Learned estimates of DFT results

1. NdOCl(001) (P4/nmm)/MgCN2(01-12) (R-3m) interface: ML-r2SCAN+rVV10 with HSE06 band edges (remark: 4f levels left out) valence offset (film less substrate) -1.82 eV
2. SrSe(100) (Fm-3m)/InSe(0001) (P6_3/mmc) interface: ML-r2SCAN+rVV10 with HSE06 band edges valence offset (film less substrate) 0.66 eV
3. LaCrO3(100) (Pnma)/SnO2(110) (P4_2/mnm) interface: ML-r2SCAN+rVV10 with HSE06 band edges valence offset (film less substrate) 0.97 eV
4. Si(111) (Fd-3m)/InPS4(100) (I-4) interface: ML-r2SCAN+rVV10 with HSE06 band edges valence offset (film less substrate) 1.38 eV
5. PdS2(001) (Pbca)/AcOCl(001) (P4/nmm) interface: ML-r2SCAN+rVV10 with HSE06 band edges valence offset (film less substrate) 2.26 eV
6. Mg2GeO4(111) (Fd-3m)/Te2O5(10-1) (P2_1) interface, lattice match 2: ML-r2SCAN+rVV10 with HSE06 band edges valence offset (film less substrate) -0.43 eV
7. Sc2O3(100) (Ia-3)/ZrOS(100) (P2_13) interface: ML-r2SCAN+rVV10 with HSE06 band edges valence offset (film less substrate) -1.71 eV
8. F-43m BP(110) on Fdd2 Sr3As4(110): ML-r2SCAN+rVV10 with HSE06 band edges valence offset (film less substrate) -0.34 eV
9. I4/mmm Bi2O2Se(112) on Pnma GdAlO3(110), fit 2: ML-r2SCAN+rVV10 with HSE06 band edges (remark: 4f levels left out) valence offset (film less substrate) 2.07 eV
10. SrF2(111) (Fm-3m)/K3As(0001) (P6_3/mmc) interface: ML-r2SCAN+rVV10 with HSE06 band edges valence offset (film less substrate) -6.82 eV
11. Cs2PtC2(10-10) (P-3m1)/CaSnO3(0001) (R-3) interface: ML-r2SCAN+rVV10 with HSE06 band edges valence offset (film less substrate) 3.35 eV
12. 4H SiC(11-20)/InGaAs2(100) (P-4m2) [zincblende (110)] interface: ML-r2SCAN+rVV10 with HSE06 band edges valence offset (film less substrate) -1.01 eV
13. Ba2TiSi2O8(110) (P4bm)/Ag2GeS3(100) (Cmc2_1) interface: ML-r2SCAN+rVV10 with HSE06 band edges valence offset (film less substrate) -2.34 eV
14. HfS2(0001) (P-3m1)/Ca2Si(100) (Pnma) interface: ML-r2SCAN+rVV10 with HSE06 band edges valence offset (film less substrate) -1.46 eV
15. K2SiF6(110) (Fm-3m)/InF3(01-12) (R-3c) interface, lattice match 2: ML-r2SCAN+rVV10 with HSE06 band edges valence offset (film less substrate) 0.63 eV
16. BeSe(110) (F-43m)/CuGaSe2(101) (I-42d) interface: ML-r2SCAN+rVV10 with HSE06 band edges valence offset (film less substrate) -0.92 eV